# Output of a DFT surrogate for known or invented materials (not first-principles results)

[ML-r2SCAN] amorphous Ga46Ag46Ge8 oxide (remark: a learned potential made the glass): total dielectric constant (electronic + ionic) = 13.3